Compound	Space group	Theory	Modulus of rigidity (G) [GPa]
CaLaGa2	R-3m	ML-r2SCAN	26.5
PbY7O7	No. 123	ML-r2SCAN	61
KBi2	No. 11	ML-r2SCAN+rVV10	9.5
PrRuGe	No. 198	ML-r2SCAN	17.0
Ca2HgF6	No. 146	ML-r2SCAN+U	23.2
CsMo2Br7	I41/amd	ML-r2SCAN+U	8.5
RaCdF4	No. 148	ML-r2SCAN	21.2
RbCdAuS2	No. 67	ML-r2SCAN	9.5
WMoNi6	No. 25	ML-r2SCAN	102
Zn2O(PO4)	No. 62	ML-r2SCAN+U	34.4
Co3AlO	No. 221	ML-r2SCAN+rVV10	105
Cu5Zn7Ga	No. 65	ML-r2SCAN	46.1
La3MgIn5CuRh3	No. 59	ML-r2SCAN	28.5
La19Bi8Pd2Rh3	No. 65	ML-r2SCAN+rVV10	23.1
Ca8CdIn6Ge	I4/mmm	ML-r2SCAN	24.0
LiVB4	No. 55	ML-r2SCAN	151
Ni7GeSb2	No. 139	ML-r2SCAN	54
NiTe3	No. 164	ML-r2SCAN+rVV10	20.8
Ba4Au5Ge3	Cm	ML-r2SCAN	20.0
CaYAuSi3	No. 69	ML-r2SCAN	58
BaZn2Al5	No. 71	ML-r2SCAN	44.0
BaSrGeO4	No. 62	ML-r2SCAN+rVV10	38.0
TiNi63Ir2Pd7	No. 107	ML-r2SCAN	94
Zn2PdO3	No. 131	ML-r2SCAN	33.4